# ML estimates for known or invented materials (not first-principles results)

C6 Si5 Ta10 Zr9 [C2/m], neutral silicon vacancy defect (VSi), under silicon-rich conditions by ML-DFT-r2SCAN => energy of formation 3.76 eV
Bi2CoO6 [P321], neutral O vacancy, O-rich by ML-r2SCAN+U => energy of formation 0.93 eV
ordered Ba<sub>0.25</sub>Sr<sub>0.75</sub>SiO<sub>3</sub> [P4/mmm], neutral oxygen vacancy defect (VO), under oxygen-rich conditions by ML-DFT-r2SCAN => energy of formation 5.73 eV
In2SiS [I-42d], neutral In vacancy, In-rich by ML-r2SCAN+rVV10 => energy of formation 2.45 eV
Ag3 Ba2 K3 N6 O22 [Ccc2], neutral oxygen vacancy defect (VO), under oxygen-rich conditions by ML-DFT-r2SCAN => energy of formation 0.27 eV
Ca<sub>2</sub>Pt<sub>7</sub>ZnP<sub>3</sub> (calcium platinum zinc phosphide) [I-4m2], neutral zinc vacancy defect (VZn), under zinc-rich conditions by ML-DFT-r2SCAN => energy of formation 2.23 eV
Nb3Zn2PtN3 [I4/mcm], neutral N vacancy, N-rich by ML-DFT-r2SCAN => energy of formation 2.00 eV
Nowotny phase Nb<sub>5</sub>Si<sub>3</sub>N, neutral nitrogen vacancy defect (VN), under nitrogen-rich conditions by ML-DFT-r2SCAN => energy of formation 2.04 eV
C<sub>12</sub>H<sub>8</sub>MnN<sub>8</sub> [P2<sub>1</sub>], neutral nitrogen vacancy defect (VN), under nitrogen-rich conditions by ML-DFT-r2SCAN => energy of formation 1.10 eV
Bi<sub>2</sub>CoO<sub>4</sub> (bismuth cobalt oxide) [P-42<sub>1</sub>c], neutral oxygen vacancy defect (VO), under oxygen-rich conditions by ML-DFT-r2SCAN => energy of formation 3.16 eV
Ca<sub>4</sub>HgO<sub>5</sub> (calcium mercury oxide) [C2/m], neutral mercury vacancy defect (VHg), under mercury-rich conditions by ML-DFT-r2SCAN => energy of formation 3.15 eV
Hf6 K3 Nb1 O22 Zr3 [I-4m2], neutral oxygen vacancy defect (VO), under oxygen-rich conditions by ML-DFT-r2SCAN => energy of formation 5.89 eV
Ta2TiW6Os [P4/mmm], neutral W vacancy, W-rich by ML-DFT-r2SCAN => energy of formation 3.32 eV
SrS (strontium sulfide) [F-43m], neutral strontium vacancy defect (VSr), under strontium-rich conditions by ML-r2SCAN+rVV10 => energy of formation 7.51 eV
intermetallic CrCoPt<sub>6</sub> [P4/mmm], neutral chromium vacancy defect (VCr), under chromium-rich conditions by ML-DFT-r2SCAN => energy of formation 1.86 eV
intermetallic NiAuGa [P6<sub>3</sub>/mmc], neutral gallium vacancy defect (VGa), under gallium-rich conditions by ML-DFT-r2SCAN => energy of formation 1.08 eV
In4 Pr1 Si1 [Cmcm], neutral praseodymium vacancy defect (VPr), under praseodymium-rich conditions by ML-DFT-r2SCAN => energy of formation 2.57 eV
Y2SiS [R-3m], neutral S vacancy, S-rich by ML-DFT-r2SCAN => energy of formation 5.10 eV
intermetallic MnAl [Pm-3m], neutral aluminum vacancy defect (VAl), under aluminum-rich conditions by ML-DFT-r2SCAN => energy of formation 2.25 eV
Ag2TaPaO6 [R3], neutral Pa vacancy, Pa-rich by ML-DFT-r2SCAN => energy of formation 14.47 eV
Nb5Se8 [C2/m], neutral Nb vacancy, Nb-rich by ML-DFT-r2SCAN => energy of formation 2.11 eV
ordered Hf<sub>0.375</sub>Zr<sub>0.625</sub>Sn [R-3m], neutral tin vacancy defect (VSn), under tin-rich conditions by ML-DFT-r2SCAN => energy of formation 1.75 eV
Ag2 Hg1 S3 Sn1 Te1 [Cm], neutral silver vacancy defect (VAg), under silver-rich conditions by ML-r2SCAN+rVV10 => energy of formation 0.50 eV
Ta5Mn3C4 [P3m1], neutral C vacancy, C-rich by ML-DFT-r2SCAN => energy of formation 1.74 eV